| formula | space group | functional | surface energy σ [J m⁻²] |
|---|---|---|---|
| Al4Cu3Ta3S20 (0 1 1) surface | P1 | ML-r²SCAN | 0.18 |